Surrogate-model predictions

crystal	space group	system	method	remark	result
beta-gallium oxide	-	Mn–P defect pair (Mnᵢ–P_{Ga})	ML-HSE06 hybrid DFT	shallow levels aren't counted	charge-state transition level (+2/+3) referenced to the VBM 2.81 eV
α-quartz silica	No. 154	vacancy–Sn defect pair (V_{O}–Sn_{Si})	estimated HSE06 hybrid DFT	shallow levels aren't counted	charge-state transition level (0/+2) referenced to the VBM 2.13 eV